# Predictions of a model fitted to DFT for known or invented materials

crystal  method  remark  effective metal work function [eV]
crystalline MoTiC$_2$/amorphous HfSiO$_4$  ML-DFT-r2SCAN  a learned potential made the glass; this method failed a lab check  4.55
Os3Lu on amorphous HfO2  ML-DFT-r2SCAN  a learned potential made the glass; this method failed a lab check  3.73